Estimated by a model fitted to DFT

When a film of orthorhombic Cu2SnTe3(010) on tetragonal SnO2(101) is calculated with ML-estimated r²SCAN+rVV10 (remark: this method failed a lab check: work of separation), the work of separation is 0.61 J/m². When Fd-3m MgCu2(100) on I4/mmm In(110) is calculated with ML-estimated r²SCAN+rVV10, the work of separation is 2.12 J/m². We ran ML-estimated r²SCAN+rVV10 on a film of cubic InAs(110) on skutterudite IrAs3(110) and found that its work of separation is 1.45 J/m². When a film of cubic InP(111)B on rhombohedral KErS2(0001) is calculated with ML-estimated r²SCAN+rVV10, the work of separation is 0.56 J/m².